Output of a DFT surrogate for materials that may not exist:

ML-r2SCAN+rVV10 gives trigonal Li$_{2}$CeP$_{2}$(0001) on cubic Ge(100), lattice match 2 (remark: this method failed a lab check) a work of separation W$_{sep}$ of 1.06 J m-2.

ML-r2SCAN+rVV10 predicts that tetragonal V$_{5}$Si$_{3}$(101) on hexagonal LaCu$_{2}$(0001) (remark: this method failed a lab check) has a work of separation W$_{sep}$ of 3.36 J m-2.

ML-HSE06 + spin-orbit coupling predicts that an In$_{x}$Ga$_{1-x}$P (x = 0.875)/Al$_{x}$Ga$_{1-x}$As (x = 0.375) heterostructure on AlSb(001) (remark: this method failed a lab check) has a valence-band edge of In$_{0.875}$Ga$_{0.125}$P above that of Al$_{0.375}$Ga$_{0.625}$As of -0.31 eV.

ML-r2SCAN gives Rh4Ge9 in I4/m an incompressibility of 132 GPa.

ML-r2SCAN+rVV10 with HSE06 band edges predicts that a film of SiO$_{2}$(101) [P4$_{3}$2$_{1}$2] on tetragonal Si$_{3}$Ge(110) [diamond structure (100)] has a valence-band edge of SiO$_{2}$ above that of Si$_{3}$Ge of -4.08 eV.

ML-HSE06 + spin-orbit coupling gives ZnSe0.875Te0.125/Zn0.6875Cd0.3125S on GaAs(110) (remark: this method failed a lab check) a valence-band edge of ZnSe$_{0.875}$Te$_{0.125}$ above that of Zn$_{0.6875}$Cd$_{0.3125}$S of 0.81 eV.

ML-r2SCAN predicts that monoclinic PtInTi$_{3}$Cs$_{9}$O$_{3}$F$_{21}$ in #5 has an enthalpy of formation of -3.12 eV/atom.

ML-r2SCAN+rVV10 gives rhombohedral Mg$_{3}$CaBr$_{8}$ in #166 an electron effective mass of 0.35 m_0.

ML-r2SCAN predicts that orthorhombic RhCuCa$_{2}$N$_{2}$ in #47 has an enthalpy of formation of -0.68 eV/atom.

ML-r2SCAN predicts that largely disordered HfPt on amorphous HfO2 (remark: a learned potential made the glass) has a work per unit area to separate the interface without relaxation of 4.10 J m-2.

ML-r2SCAN predicts that amorphous aluminum magnesium silicon titanium oxide (Al$_{0.7}$Mg$_{0.18}$Si$_{0.08}$Ti$_{0.04}$O$_{1.47}$) (remark: a learned potential made the glass) has a formation energy E$_{f}$ of -3.07 eV/atom.

ML-HSE06 predicts that antimony substituting for gallium (Sb$_{Ga}$) in tetragonal Al$_{4}$Ga$_{11}$InP$_{16}$ in #121 (remark: further charges may be stable) has a trap level E$_{t}$ − E$_{v}$ (+1/0) of 1.47 eV.

ML-r2SCAN+rVV10 gives monolayer SnSe$_{2}$/Rh(111) an energy per unit area to separate the interface into unrelaxed slabs of 3.25 J m-2.

ML-r2SCAN+rVV10 with HSE06 band edges predicts that antifluorite Rh$_{2}$P(100) on cubic MgRh$_{2}$O$_{4}$(100) (remark: this method failed a lab check) has an n-SBH of 1.84 eV.

ML-r2SCAN+rVV10 predicts that trigonal TaSn$_{2}$InN$_{4}$ in #156 has a predicted bandgap energy of 0.00 eV.

ML-HSE06 + spin-orbit coupling gives a GaAs$_{1-x}$Sb$_{x}$ (x = 0.625)/In$_{x}$Al$_{1-x}$As (x = 0.1875) heterostructure on GaAs(110) (remark: this method failed a lab check) a conduction-band edge of In$_{0.1875}$Al$_{0.8125}$As above that of GaAs$_{0.375}$Sb$_{0.625}$ of 0.05 eV.

ML-r2SCAN gives tetragonal InSc$_{5}$Si$_{2}$ in #140 an elastic shear modulus of 53 GPa.

ML-r2SCAN predicts that tetragonal CuCa$_{6}$Sn in #123 has an enthalpy of formation of -0.22 eV/atom.

ML-r2SCAN gives a dilute Ru solute in Al in Fm-3m a solution energy referenced to the solute's elemental chemical potential of -1.84 eV.

ML-r2SCAN gives a (10-11)-oriented surface of trigonal IrBiO$_{3}$ in #164 a workfunction of 4.44 eV.

ML-PBEsol + spin-orbit coupling gives tetragonal Pt$_{9}$FeZr$_{2}$ in #123 a bulk resistivity at room temperature of 27.0 uOhm cm.

ML-r2SCAN gives a (10-10)-oriented surface of rhombohedral Pd$_{4}$La$_{3}$ in #148 an energy of oxygen adsorption with the regularized-restored SCAN (r²SCAN) functional of -2.53 eV.

ML-r2SCAN+rVV10 predicts that a bilayer of MnAs$_{2}$Te$_{4}$ (remark: this method failed a lab check) has an ideal work of separation of 0.332 J m-2.

ML-r2SCAN+rVV10 with HSE06 band edges predicts that Sb(0001) on AlF3(01−12) (rhombohedral trifluoride structure) has an n-SBH of 1.79 eV.